Calculated results with some random noise added

At the approximate HSE06 level, lanthanum replacing aluminum paired with silicon replacing aluminum in alpha-aluminum(III) oxide [R3̄c] (remark: some electrons of La_Al–Si_Al(-3) may be the host's own) shows an ε(-3/-1) − Ev of 8.01 eV.

According to approximate HSE06, tin replacing indium paired with an oxygen vacancy in cubic diindium trioxide has an ε(+1/+3) − Ev of 2.38 eV.

At the approximate HSE06 level, a nitrogen antisite on the boron site paired with a nitrogen antisite on the boron site in h-boron nitride (remark: the host may rearrange around N_B–N_B(-1)) shows an ε(-1/0) − Ev of 3.84 eV.

At the approximate HSE06 level, P on S's site next to P on S's site in 2H-MoS2 [P63/mmc] (remark: P_S–P_S(-1) has its parts in two layers; P_S–P_S(-2) has its parts in two layers) shows an ε(-2/-1) − Ev of 0.7 eV.

According to approximate HSE06, carbon replacing silicon paired with a silicon vacancy in zinc-blende GeSi [F4̄3m] (atomically ordered alloy) (remark: C_Si–v_Si(0) can rearrange into a lower defect; C_Si–v_Si can rearrange into a lower defect) has an ε(0/+1) − Ev of 0.36 eV.

At the approximate HSE06 level, an arsenic substitutional paired with hydrogen in an interstitial position in cubic diamond (carbon) shows an ε(0/+1) − Ev of 2.61 eV.

According to approximate HSE06, carbon replacing oxygen paired with zirconium replacing hafnium in HfO₂ (hafnium(IV) oxide) [Pca2₁] has an ε(+1/+3) − Ev of 2.73 eV.

At the approximate HSE06 level, yttrium replacing aluminum paired with yttrium replacing aluminum in AlN (aluminium nitride) shows an ε(-1/0) − Ev of 5.89 eV.

According to approximate HSE06, silver replacing zinc paired with a zinc vacancy in sphalerite (zinc monosulfide) (remark: Ag_Zn–v_Zn(+1) can rearrange into a lower defect; the host may rearrange around Ag_Zn–v_Zn(+1); the host may rearrange around Ag_Zn–v_Zn(0); Ag_Zn–v_Zn can rearrange into a lower defect) has an ε(0/+1) − Ev of 0.21 eV.

According to approximate HSE06, sulfur replacing carbon paired with sulfur replacing carbon in 4H-carborundum [P6₃mc] has an ε(0/+1) − Ev of 2.44 eV.

At the approximate HSE06 level, carbon replacing oxygen paired with silicon replacing hafnium in HfZrO₄ (hafnium zirconate) [Pc] (atomically ordered alloy) (remark: the host may rearrange around C_O–Si_Hf(+6); C_O–Si_Hf(+6) may not be converged) shows an ε(+4/+6) − Ev of 2.2 eV.

At the approximate HSE06 level, Nb on Zr's site next to interstitial O in monoclinic ZrO2 [P21/c] shows an ε(-2/-1) − Ev of 4.02 eV.

At the approximate HSE06 level, O vacancy in alpha-quartz SiO2 [P3221] shows an ε(0/+2) − Ev of 2.3 eV.

According to approximate HSE06, iron replacing gallium paired with tin replacing gallium in GaN (gallium mononitride) has an ε(0/+1) − Ev of 1.94 eV.

At the approximate HSE06 level, iron replacing titanium paired with an oxygen vacancy in tetragonal strontium titanium trioxide (remark: sensitive to the host's soft mode; the perfect host can distort, which the reference lacks) shows an ε(+2/+3) − Ev of 0.27 eV.

According to approximate HSE06, yttrium replacing tin paired with an oxygen vacancy in α-tin(II) oxide [P4/nmm] (remark: Y_Sn–v_O(+3) has rearranged away from the named sites; Y_Sn–v_O(+1) has rearranged away from the named sites) has an ε(+1/+3) − Ev of 0.22 eV.

At the approximate HSE06 level, N on S's site next to Nb on W's site in 2H-WS2 [P63/mmc] shows an ε(-1/0) − Ev of 0.51 eV.

At the approximate HSE06 level, F on O's site next to F on O's site in HfSiO4 [I41/amd] (remark: F_O–F_O(0) has rearranged away from the named sites; the host may rearrange around F_O–F_O(0); the host may rearrange around F_O–F_O(-2)) shows an ε(-2/0) − Ev of 5.94 eV.

At the approximate HSE06 level, Mg on Si's site next to O on N's site in beta-Si3N4 [P63/m] shows an ε(0/+1) − Ev of 0.48 eV.

At the approximate HSE06 level, boron replacing gallium paired with a gallium antisite on the arsenic site in GaAs (gallium monoarsenide) (remark: B_Ga–Ga_As(-2) can rearrange into a lower defect; B_Ga–Ga_As can rearrange into a lower defect) shows an ε(-2/-1) − Ev of 0.53 eV.

At the approximate HSE06 level, yttrium replacing germanium in α-quartz germanium(IV) oxide [P3₁21] (remark: Y_Ge can rearrange into a lower defect; the host may rearrange around Y_Ge(+1); the host may rearrange around Y_Ge(+2); a lower state of Y_Ge(+2) may be missing) shows an ε(+1/+2) − Ev of 0.64 eV.

At the approximate HSE06 level, C on As's site next to Zn on Ga's site in CuAu-I ordered InGaAs2 [P-4m2] (an ordered alloy) (remark: at or just beyond a band edge in HSE06) shows an ε(-2/-1) − Ev of -0.14 eV.

According to approximate HSE06, Ca on La's site next to a vacancy of O in rhombohedral LaAlO3 [R-3c] has an ε(0/+1) − Ev of 3.12 eV.

At the approximate HSE06 level, arsenic replacing indium in InP (indium monophosphide) shows an ε(+1/+2) − Ev of 0.9 eV.

According to approximate HSE06, a gallium substitutional paired with iron in an interstitial position in Si (elemental silicon) has an ε(0/+1) − Ev of 0.16 eV.

At the approximate HSE06 level, fluorine replacing oxygen paired with magnesium replacing titanium in anatase titanium(IV) oxide [I4₁/amd] (remark: the host may rearrange around F_O–Mg_Ti(+1)) shows an ε(-1/+1) − Ev of 0.69 eV.

At the approximate HSE06 level, Ta on W's site next to a vacancy of W in 2H-WSe2 [P63/mmc] shows an ε(-1/0) − Ev of 0.3 eV.

According to approximate HSE06, F on O's site next to N on O's site in hexagonal La2O3 [P-3m1] (remark: F_O–N_O(+3) has rearranged away from the named sites; the host may rearrange around F_O–N_O(+3); F_O–N_O(+2) has rearranged away from the named sites; the host may rearrange around F_O–N_O(+2)) has an ε(+2/+3) − Ev of 1.92 eV.

According to approximate HSE06, a nitrogen substitutional paired with a tin substitutional in Ge (germanium) has an ε(0/+1) − Ev of 0.61 eV.

According to approximate HSE06, fluorine replacing oxygen paired with hydrogen in an interstitial position in cubic scandium sesquioxide [Ia3̄] has an ε(-2/-1) − Ev of 5.31 eV.

According to approximate HSE06, fluorine replacing oxygen paired with hydrogen in an interstitial position in sinoite (disilicon dinitride oxide) (remark: the host may rearrange around F_O–H_i(0)) has an ε(-2/0) − Ev of 5.23 eV.

At the approximate HSE06 level, aluminum replacing yttrium paired with zirconium replacing yttrium in bixbyite yttrium sesquioxide shows an ε(0/+1) − Ev of 4.68 eV.